Formula & Space group & Theory & Result \\
\hline
Si2 Zr3 & P4/mbm & ML-DFT-r2SCAN & bulk resistivity at room temperature 34 μΩ-cm \\
Y3MgN & Cmmm & ML-r²SCAN+rVV10 & E_f -0.8 eV/atom \\